amorphous Nb65Ta35 oxynitride with 16% N by ML-r²SCAN (remark: a learned potential made the glass) → zero-frequency dielectric constant 25.0
largely disordered PbW/a-Al2O3 interface, with 7 interfacial O atoms per nm² by ML-r²SCAN (remark: a learned potential made the glass; this method failed a lab check) → metal gate effective work function 4.67 eV
C18H24Ag2O4 (Aem2) by ML-r2SCAN+rVV10 → average electron effective mass 3.6 m_e
ThGeO3 (C2/c, #15), Vac(Ge) by ML-HSE06 (remark: further charges may be stable) → E(−1/0) - E_VBM 0.97 eV
ScTiAlPt6Au (Cmm2), neutral Pt vacancy, Pt-rich by ML-r²SCAN → ΔEf 1.37 eV
Ni4Pd8Sb11Si (P1), (100) surface by ML-RPBE → energy of oxygen adsorption with the revised Perdew–Burke–Ernzerhof (RPBE) functional 0.51 eV
a-ZnO-In2O3-SnO2 (18.3 mol% In2O3 and 13 mol% SnO2, balance ZnO) by ML-r2SCAN+rVV10 (remark: a learned potential made the glass) → mass density (ρ) 6.24 g/cm^3
La3PI2 (P-3m1) by ML-HSE06 → estimated VBM–CBM gap 0.00 eV
CsKNi(BaN)4 (C2/c, #15) by ML-HSE06 → optical dielectric constant 5.84
Ti2AlB2 (Cmmm) by ML-r²SCAN → plasma frequency 3.68 eV
Ag (110) contact to InSe (0001) [P-6m2], fit 2 by ML-r2SCAN+rVV10 with HSE06 band edges (remark: this method failed a lab check) → Ec − EF at the interface -0.28 eV
Cu4ReNi6B8W3 (Pm, #6) by ML-r²SCAN → formation enthalpy -0.22 eV/atom
BiC2S4 (R-3, #148), Vac(S), in the growth that favours it most by ML-r2SCAN with HSE06 band edges (remark: further charges may be stable) → ΔHf (EF = E_VBM + Eg/2) 1.41 eV
I4/mmm Ba3In2O6(001) on Fm-3m HgF2(110) by ML-r2SCAN+rVV10 with HSE06 band edges → band offset VBM(Ba3In2O6) − VBM(HgF2) 1.64 eV
Nd6Te3As2Se3 (P2/m, #10) by ML-HSE06 → formation enthalpy -1.86 eV/atom
Ga3Cu6Bi5Pd5 (C2/c, #15) by ML-PBEsol → bulk resistivity at room temperature 31.7 μΩ-cm
FrTl5BrCl5 (R-3m, #166) by ML-r2SCAN+rVV10 → average electron effective mass 0.50 m_e
IrY/a-ZrO2 interface, with 7 interfacial O atoms per nm² by ML-r²SCAN (remark: a learned potential made the glass; this method failed a lab check) → metal gate effective work function 3.76 eV
CaGaSb6 (P4/mmm, #123) by ML-r²SCAN → estimated VBM–CBM gap 0.00 eV
Hg in Al at 400 K by ML-r²SCAN → Gibbs energy of GB segregation -0.46 eV
BeNi on amorphous HfSiO4 by ML-r²SCAN (remark: a learned potential made the glass; this method failed a lab check) → metal gate effective work function 4.19 eV
CaLa8Ga6Ge12 (P-3m1) by ML-r²SCAN → shear modulus of elasticity 40.1 GPa
NaLi6CuO6 (R-3m, #166), at 300 K by ML-r²SCAN → monoisotopic lattice thermal conductivity 9.8 W/m-K
Ca2FePtZn (P-6m2) by ML-r²SCAN → plasma frequency 3.02 eV
Sc (scandium) (Im-3m, #229), isolated Si solute atom by ML-r²SCAN → solution enthalpy referenced to the pure solute element -1.39 eV
Hf4Mg2Cu9As4P (Amm2) by ML-r²SCAN → estimated VBM–CBM gap 0.00 eV
a-Mo40Te60 by ML-r2SCAN with HSE06's shift (remark: a learned potential made the glass; this method failed a lab check) → estimated Tauc optical gap 1.37 eV
a-SiO2-La2O3 (molar ratio 96.4:3.6) by an ML model of a learned potential → mass density (ρ) 2.45 g/cm^3
Zn3Sn/a-ZrO2 interface by ML-r²SCAN (remark: a learned potential made the glass) → unrelaxed interfacial separation energy per unit area 0.64 J/m²
Rh3B4 (Immm), (010) surface by ML-r²SCAN → work function Φ 4.91 eV
La4Pd3Te8 (P-4m2), (112) surface by ML-r²SCAN → DFT-r2SCAN CH3 adsorption energy 0.56 eV
a-La2O3-SiO2 (molar ratio 61.3:38.7) by ML-r2SCAN+rVV10 (remark: a learned potential made the glass) → elastic modulus 79 GPa